# Surrogate-model predictions (not first-principles results)

| crystal | symmetry | case | method | remark | IP [eV] |
|---|---|---|---|---|---|
| KC2AsO4N4H6 | Fdd2 | (110) surface | ML-r2SCAN | - | 6.59 |
| CsSmTe₃Zn | Cmcm | (011) surface | ML-r2SCAN+rVV10 | 4f levels left out | 4.98 |